Surrogate-model predictions

estimated r2SCAN+rVV10 gives a CdTe(111)A/CdAs2(100) stack a work of interfacial separation of 0.75 J m-2.